crystal  space group  case  method  remark  result
KHg6  Pnma  -  ML-r2SCAN  -  ρ(300 K) 78 micro-ohm cm
Ba3Pt  Cmmm  -  ML-r2SCAN  -  formation enthalpy -0.5 eV atom⁻¹
amorphous Ti83Ge11Zr6 oxide  -  -  ML-r2SCAN+rVV10  a learned potential made the glass  Young's modulus 117 GPa
Pm-3m LaAlO3(110) on P42/mnm MgF2(100), fit 2  -  -  ML-r2SCAN+rVV10 with HSE06 band edges  -  VBO (LaAlO3 relative to MgF2) 3.4 eV
Ba5Cu2S6  P-43m  -  ML-r2SCAN+rVV10  -  B0 49 GPa
CdMo6S8 (1-20)  P1  -  an ML model of the study of adsorption in HSE06 (starting from r2SCAN's structures)  -  ΔE_ads(OH) at the HSE06 level 0.1 eV
ErGaO3/AlGaAs2 stack  -  -  ML-r2SCAN with hybrid band edges  a learned potential made the glass; this method failed a lab check; 4f levels left out  electron injection barrier 0.3 eV
ordered Cs0.5Rb0.5SnP  P3m1  P_Cs  ML-r2SCAN with HSE06 band edges  further charges may be stable  E(1+/0) - E_VBM 0.2 eV
In0.75Ga0.25Sb–Al0.6875Ga0.3125Sb heterointerface, (001) orientation, at the in-plane lattice constant of InP0.6875Sb0.3125  -  -  ML-HSE06+SOC  this method failed a lab check  CBO (Al0.6875Ga0.3125Sb relative to In0.75Ga0.25Sb) 0.6 eV
GaBa/ZrO2  -  -  ML-r2SCAN  a learned potential made the glass; this method failed a lab check  Φm,eff 3.5 eV
In7OsB8Bi (012)  Pmmn  -  ML-RPBE  -  hydrogen adsorption energy calculated with the RPBE functional -0.3 eV
Sn4TeO3  Pmn2_1  -  ML-r2SCAN+rVV10  -  predicted band gap Eg 0.9 eV
HfRu in contact with GaAs(100)  -  -  ML-r2SCAN with HSE06 band edges  this method failed a lab check  Schottky barrier to the conduction band 0.5 eV
Sc2Si3Ru6Rh5  P1  -  ML-r2SCAN  -  predicted band gap Eg 0.0 eV
amorphous Sb16W5Te69As10  -  -  ML-r2SCAN+rVV10  a learned potential made the glass  Young's modulus 21 GPa
amorphous (Nb2O5)0.362(TiO2)0.462(Ta2O5)0.177  -  -  ML-r2SCAN+rVV10  a learned potential made the glass  material density 5.0 g/cm^3